According to ML-r2SCAN+rVV10, orthorhombic AlGaN2(010) [wurtzite (10-10)]/monoclinic TaON(11-1) (remark: this method failed a lab check) has an interfacial work of separation of 1.72 J/m^2.

At the ML-r2SCAN+rVV10 level, cubic AuZn(110)/cubic CaO(100), lattice match 2 (remark: this method failed a lab check) shows an interfacial work of separation of 0.87 J/m^2.

At the ML-r2SCAN+rVV10 level, rhombohedral Bi2GeTe4(0001)/cubic BeS(110) (remark: this method failed a lab check) shows an interfacial work of separation of 0.21 J/m^2.

At the ML-r2SCAN+rVV10 level, P63/mmc Mg(0001) on F-43m ErAuSn(110) (remark: this method failed a lab check) shows an interfacial work of separation of 1.64 J/m^2.

At the ML-r2SCAN+rVV10 level, I-42d CuInS2(110) on Ia-3 Lu2O3(110) (remark: this method failed a lab check) shows an interfacial work of separation of 1.20 J/m^2.

According to ML-r2SCAN+rVV10, A15 Nb3Au(100)/cubic HfN(100) (remark: this method failed a lab check) has an interfacial work of separation of 3.08 J/m^2.

According to ML-r2SCAN+rVV10, bcc Na(110)/orthorhombic RuAs2(001) (remark: this method failed a lab check) has an interfacial work of separation of 1.58 J/m^2.

According to ML-r2SCAN+rVV10, tetragonal CoGa3(001)/cubic Ge(100), lattice match 3 (remark: this method failed a lab check) has an interfacial work of separation of 2.18 J/m^2.

According to ML-r2SCAN+rVV10, benitoite-type BaTiSi3O9(0001)/tetragonal Bi2O2Te(112) (remark: this method failed a lab check) has an interfacial work of separation of 1.30 J/m^2.

According to ML-r2SCAN+rVV10, bcc Ra(110)/cubic NdSe(100) (remark: this method failed a lab check) has an interfacial work of separation of 0.62 J/m^2.

At the ML-r2SCAN+rVV10 level, fluorite-type PtIn2(110)/hexagonal InGaO3(0001) (remark: this method failed a lab check) shows an interfacial work of separation of 1.03 J/m^2.

According to ML-r2SCAN+rVV10, orthorhombic RuGa2(010)/Mn6O(01-12) [R-3m], lattice match 2 (remark: this method failed a lab check) has an interfacial work of separation of 3.10 J/m^2.

According to ML-r2SCAN+rVV10, Cmcm ScGe(001) on I4/mmm Pr2O2Te(102) (remark: this method failed a lab check) has an interfacial work of separation of 1.03 J/m^2.

According to ML-r2SCAN+rVV10, cubic V3Ge(110)/tetragonal Ba2PbO4(001) (remark: this method failed a lab check) has an interfacial work of separation of 3.62 J/m^2.

At the ML-r2SCAN+rVV10 level, cubic NbC(100)/α-W(110) (remark: this method failed a lab check) shows an interfacial work of separation of 3.93 J/m^2.

At the ML-r2SCAN+rVV10 level, I41/amd HfSiO4(100) on P41212 SiO2(100) (remark: this method failed a lab check) shows an interfacial work of separation of 2.60 J/m^2.